formula; symmetry; system; theory; remark; change of the net moment by a vacancy [μB]
Mg5ZrIr6; Cmmm, #65; point defect V(Mg)×; ML-r2SCAN meta-GGA; -; 0.001
SrYAgCl6; P-31c, #163; point defect V(Ag)×; ML-r2SCAN+rVV10; -; 0.460
Tc5AlZr2; Amm2, #38; point defect V(Al)×; ML-r2SCAN meta-GGA; -; 0.002
Y2Sc2O4(OH)2Se; P63/mmc, #194; point defect V(Sc)×; ML-r2SCAN meta-GGA; -; 0.899
CaYSi; P21/c, #14; point defect V(Ca)×; ML-r2SCAN meta-GGA; -; -0.669
Sr8As5H; I-4, #82; point defect V(Sr)×; ML-r2SCAN+rVV10; -; 0.013
HfTi2Pt; Cmcm, #63; point defect V(Ti)×; ML-r2SCAN meta-GGA; -; 0.230
Sr2Pt4Sn3; Cmce, #64; point defect V(Sr)×; ML-GGA-PBEsol; -; -0.002
La5Ti4OsO18; R3, #146; point defect V(O)×; ML-r2SCAN+U; -; 0.383
Ti7(PO4)6; P-1, #2; point defect V(Ti)×; ML-r2SCAN+U; -; 1.193
Li2ZrN2; P-3m1, #164; point defect V(N)×; ML-r2SCAN meta-GGA; -; 0.001
Ba6Sr3Sn12Ru22Pt2; Pm, #6; point defect V(Sn)×; ML-r2SCAN meta-GGA; -; 0.013
Ag2MgGeSe3S; Cm, #8; point defect V(S)×; ML-r2SCAN meta-GGA; -; 0.001
MnVCoAl; F-43m, #216; point defect Vac(Co)×; ML-r2SCAN meta-GGA; -; 0.305
Zr2O(AsO4)2; C2/m, #12; point defect V(O)×; ML-r2SCAN meta-GGA; -; 0.002
MgIn2Ga4SnN8; P-4, #81; point defect V(N)×; ML-r2SCAN meta-GGA; -; 0.008
Nb4O3; I4/mmm; neutral O vacancy; ML-r2SCAN meta-GGA; -; 0.006
Sr24Y7As23; P4mm, #99; point defect V(As)×; ML-r2SCAN meta-GGA; -; 0.802
Ag2GeSeTe2; Imm2, #44; point defect V(Ag)×; ML-r2SCAN+rVV10; -; 0.000
ZrNb2AlC2; P63/mmc, #194; point defect V(C)×; ML-r2SCAN meta-GGA; -; 0.001
TlY4In6AlSe18; Pm; neutral Se vacancy; ML-HSE06+D3; -; 0.002
Y2WO6; Aea2, #41; point defect V(O)×; ML-r2SCAN meta-GGA; -; 0.007
Cs2MgAlGe2; P-4m2, #115; point defect V(Cs)×; ML-r2SCAN meta-GGA; -; 0.007
TbYSi2Pd2; P63/mmc; neutral Si vacancy; ML-r2SCAN meta-GGA; 4f moments left out; 0.000